Estimates, from a fitted model

ML-estimated thermal expansion coefficient α [10⁻⁶ K⁻¹]:
Tb3SbN7 9.3
iridium boride (IrB) 6.9
Mg-Au compound MgAu2 20.2
cerium zinc arsenide (Ce3Zn2As6) (C2/m) 13.3
Sr4YB3O10 9.8
ClP3 24.4
zinc antimonide (Zn2Sb) (P4/nmm) 21.7
cesium silver bismuth fluoride (Cs2AgBiF6) 19.0
B2Fe2Ni 10.6
Ge3In4Nd2O15 6.8
Cmcm H6KLi2N3 25.3
B2O7Rb2Ru2 15.9
Pbcn O8SnTi3 7.6
RbCl0.25Br0.75 38.6
NNb2Se 8.5
Mg2.99Y0.01Sb1.5N0.5 18.8